Y2MgCd3As2Se4 in Cmc21 by ML-r2SCAN+rVV10 -> E_coh 3.83 eV atom⁻¹